Estimates for ideal, clean interfaces

compound  functional  remark  result
SrSn(001)/LiPd(10-11) junction  ML-r2SCAN+rVV10  -  ideal work of separation (W_sep) 1.66 J/m2
B-terminated Ta2B(001) (CuAl2 structure) covered by Ag(001)  ML-r2SCAN+rVV10  this method has passed no lab check, and failed one on pairs that react  separation work 2.72 J/m2
Ba5Nb4O15(0001)/ZnCl2(110) junction  ML-r2SCAN+rVV10  -  ideal work of separation (W_sep) 0.31 J/m2
P63/mmc Ti2InN(0001) on Cmcm CaSO4(001)  ML-r2SCAN+rVV10  this method failed a lab check: work of separation  ideal work of separation (W_sep) 0.92 J/m2
Hf5Si3(10-10)/Si3Ge(110) [diamond structure (100)] junction  ML-r2SCAN+rVV10  this method failed a lab check: work of separation  ideal work of separation (W_sep) 3.33 J/m2
HoMg(100)/TiSi(001) junction  ML-r2SCAN+rVV10  -  ideal work of separation (W_sep) 2.73 J/m2
Pnma Ru2Si(100) on I4/m Zr5Te4(110)  ML-r2SCAN+rVV10  -  ideal work of separation (W_sep) 2.7 J/m2
AlP(100)/LiCl(100) junction  ML-r2SCAN+rVV10  -  ideal work of separation (W_sep) 0.47 J/m2
Pm-3m TmIn3(100) on Pnma BaI2(001)  ML-r2SCAN+rVV10  this method failed a lab check: work of separation  ideal work of separation (W_sep) 0.62 J/m2
FeNi3(111)/Cu3Al(100) junction  ML-r2SCAN+rVV10  -  ideal work of separation (W_sep) 4.34 J/m2
Fd-3m YNi2(110) on Pm-3n Nb3Te(110)  ML-r2SCAN+rVV10  -  ideal work of separation (W_sep) 4.63 J/m2
P21/c SrBiO3(10-1) on P63/mmc MoS2(0001)  ML-r2SCAN+rVV10  -  ideal work of separation (W_sep) 0.38 J/m2
Pnma PdGe(101) on Pm-3m SrMg(100)  ML-r2SCAN+rVV10  -  ideal work of separation (W_sep) 2.21 J/m2
Pnma LaBO3(101) on P42/nmc HfO2(001)  ML-r2SCAN+rVV10  -  ideal work of separation (W_sep) 1.68 J/m2
Sc2C(0001)/V3Si(111) junction  ML-r2SCAN+rVV10  -  ideal work of separation (W_sep) 3.09 J/m2
WC(11-20)/WSe2(0001) junction  ML-r2SCAN+rVV10  this method failed a lab check: work of separation  ideal work of separation (W_sep) 1.04 J/m2
hexagonal NbN(10-10)/SrCN2(11-20) junction  ML-r2SCAN+rVV10  this method failed a lab check: work of separation  ideal work of separation (W_sep) 0.93 J/m2
Cu(111)/Ca2AsI(10-11) junction  ML-r2SCAN+rVV10  this method failed a lab check: work of separation  ideal work of separation (W_sep) 0.82 J/m2
Al-terminated Nb2AlC(0001) (211 MAX structure) covered by Ga(010)  ML-r2SCAN+rVV10  this method has passed no lab check, and failed one on pairs that react  separation work 2.35 J/m2
P4/mbm Hf3Si2(111) on Pmmn Cu3Al(021)  ML-r2SCAN+rVV10  -  ideal work of separation (W_sep) 3.15 J/m2
W2C(101)/Lu(0001) junction  ML-r2SCAN+rVV10  -  ideal work of separation (W_sep) 4.56 J/m2
YCuS2(001)/SrZnF4(112) junction  ML-r2SCAN+rVV10  -  ideal work of separation (W_sep) 0.63 J/m2
tetragonal YSi2(103)/TaB2(0001) junction  ML-r2SCAN+rVV10  -  ideal work of separation (W_sep) 3.72 J/m2
PtSi(100)/TiGe2(111) junction  ML-r2SCAN+rVV10  -  ideal work of separation (W_sep) 2.15 J/m2
MgAl2Se4(0001)/SrTe(100) junction  ML-r2SCAN+rVV10  -  ideal work of separation (W_sep) 0.24 J/m2
β-W(110)/V2C(110) junction  ML-r2SCAN+rVV10  -  ideal work of separation (W_sep) 6.4 J/m2
PdS2(001)/BeTe(110) junction  ML-r2SCAN+rVV10  -  ideal work of separation (W_sep) 0.24 J/m2
Pt2Si(112)/Nb3B4(001) junction  ML-r2SCAN+rVV10  -  ideal work of separation (W_sep) 3.82 J/m2
RbBr(100)/SnO2(100) junction  ML-r2SCAN+rVV10  -  ideal work of separation (W_sep) 0.35 J/m2
TaSi2(10-11)/Sr2Si(100) junction  ML-r2SCAN+rVV10  this method failed a lab check: work of separation  ideal work of separation (W_sep) 1.59 J/m2
Fe4N(110)/Bi3Se4(0001) junction  ML-r2SCAN+rVV10  -  ideal work of separation (W_sep) 2.1 J/m2
HfN(100)/Co2MnGa(110) junction  ML-r2SCAN+rVV10  -  ideal work of separation (W_sep) 3.06 J/m2